Machine-learning estimates, not calculations

ML-predicted r2SCAN+rVV10 predicts that Fd-3m NdPt2(111) on Fm-3m Th(111) has a separation work of 3.1 J/m^2. ML-predicted r2SCAN+rVV10 predicts that an Ag2BaGeS4 (110)/tin selenide (100) [Pnma] junction has a separation work of 0.7 J/m^2. ML-predicted r2SCAN+rVV10 predicts that a zirconium dodecaboride (110)/LaRh2 (110) junction has a separation work of 4.2 J/m^2. ML-predicted r2SCAN+rVV10 predicts that a ZrMo2 (111)/iron monostannide (0001) junction has a separation work of 4.6 J/m^2. ML-predicted r2SCAN+rVV10 gives a titanium trialuminide (001)/Ta3AlC2 (0001) junction a separation work of 4.8 J/m^2. ML-predicted r2SCAN+rVV10 gives a copper diselenide (101)/Pd13Te3 (100) junction a separation work of 1.9 J/m^2. ML-predicted r2SCAN+rVV10 predicts that F-43m ScAuSn(100) on P4/nmm AgLaOS(001) has a separation work of 1.7 J/m^2. ML-predicted r2SCAN+rVV10 gives a NbRu (111)/indium phosphide (110) junction (remark: this method failed a lab check: work of separation) a separation work of 2.8 J/m^2. ML-predicted r2SCAN+rVV10 gives a silver gallium sulfide (101)/lead sulfide (110) junction a separation work of 0.8 J/m^2. ML-predicted r2SCAN+rVV10 predicts that I4/mmm La2BiO2(101) on R-3m RbYS2(10-11) (remark: this method failed a lab check: work of separation) has a separation work of 0.9 J/m^2. ML-predicted r2SCAN+rVV10 gives P4/mmm FePt(100) on Pnma SrNbO3(010) a separation work of 3.5 J/m^2. ML-predicted r2SCAN+rVV10 gives a calcium (100)/hexagonal silicon nitride (10-10) junction (remark: this method failed a lab check: work of separation) a separation work of 2.8 J/m^2. ML-predicted r2SCAN+rVV10 predicts that R-3m RbDyO2(10-14) on I-42d CuGaSe2(101) has a separation work of 0.6 J/m^2. ML-predicted r2SCAN+rVV10 predicts that a hafnium tritelluride (001)/bcc tungsten (100) junction has a separation work of 2.3 J/m^2. ML-predicted r2SCAN+rVV10 predicts that a ScRh3 (100)/CaGa2As2 (10-14) junction (remark: this method failed a lab check: work of separation) has a separation work of 3.1 J/m^2. ML-predicted r2SCAN+rVV10 gives a nickel disilicide (111)/LaRh (001) junction a separation work of 2.7 J/m^2.